Estimated by a model fitted to DFT

surrogate r²SCAN+rVV10 gives P21/c MoO2 (010) covered by Pm-3m YB6 (111) a W_sep of 2.21 J/m2.
surrogate r²SCAN+rVV10 predicts that Pm-3m ScAl3(110) on P6/mmm SrAg5(0001) has a W_sep of 1.97 J/m2.
surrogate r²SCAN+rVV10 gives Pb (111) in contact with NiSi (111) (MnP type) (remark: this method has passed no lab check, and failed one on pairs that react) a W_sep of 1.53 J/m2.
surrogate r²SCAN+rVV10 gives Cmcm ScGe (111) covered by P-3m1 HfTe2 (0001) a W_sep of 0.62 J/m2.
surrogate r²SCAN+rVV10 gives Pmmn Cu3Al (001) covered by Fm-3m Au (111) a W_sep of 2.69 J/m2.
surrogate r²SCAN+rVV10 gives Im-3m Nb(110) on R-3m Ba2PCl(10-14) (remark: this method failed a lab check: work of separation) a W_sep of 1.33 J/m2.
surrogate r²SCAN+rVV10 gives I-4 ZnGa2Te4 (100) covered by P6/mmm YSi2 (10-10) (remark: this method failed a lab check: work of separation) a W_sep of 0.4 J/m2.
surrogate r²SCAN+rVV10 predicts that I4/mcm Hf2Ge (112) covered by Pm-3m TmTl (111) has a W_sep of 2.94 J/m2.